Surrogate-model predictions for known or invented materials (not simulated directly).

* MoCrRuPt intermetallic (space group Pmmm), (114) surface plane: ML-DFT (r2SCAN) work function 4.7 eV
* Mg–Sr–Si–O glass (26.8 at.% Mg, 16.7 at.% Sr, 4.3 at.% Si and 52.2 at.% O): an ML model of a learned potential density 3.6 g/cm³
* Mg$_{3}$AsN$_{11}$ (space group R$\bar{3}$c), (10$\bar{1}$4) surface plane, from the bulk band edges: ML-DFT (r2SCAN) ionization energy 6.1 eV
* ZnInAsSe (space group Pca2$_{1}$), Se-site vacancy (V$_{Se}$), Δμ at the growth limit of lowest defect ΔH$_{f}$: ML-r2SCAN with HSE06 band edges (remark: further charges may be stable) formation energy with Fermi level in mid gap 1.6 eV
* amorphous SiO$_{2}$/HfO$_{2}$ interface modified by an oxide layer of 75 at.% Tb and 25 at.% Eu on a cation basis: ML-DFT (r2SCAN) (remark: a learned potential made the glass; this method failed a lab check; the HfO2 is largely crystalline) threshold shift -0.42 V
* ZnTeO$_{4}$ (space group I4$_{1}$md): ML-DFT (r2SCAN) estimated band gap 0.5 eV
* cubic InP(100) covered by orthorhombic CsO(010), fit 2: ML-r2SCAN+rVV10 with HSE06 band edges valence offset (film less substrate) 0.2 eV
* Al(001)–LaInO$_{3}$(100) interface: ML-r2SCAN+rVV10 with HSE06 band edges electron barrier 0.8 eV